# Machine-learning estimates for known or invented materials

hexagonal Y₂Ag₂BiGe in P6̄m2, #187 by ML-r2SCAN+rVV10 => mean acoustic wave velocity 2.29 km s⁻¹
Sr2MgIn9 in P4/mmm by ML-DFT (r2SCAN) => mean imaginary part of the interband dielectric function from 800 to 2500 nm 68.4
Ti4SnTeSe2 in P2/m by ML-r2SCAN+rVV10 => lowest plasmon energy 18.7 eV
monoclinic CsYBiMo₃O₁₂ in P2₁, #4, at 300 kelvin by ML-DFT (r2SCAN) => phonon thermal conductivity (κph) 0.84 W/(m K)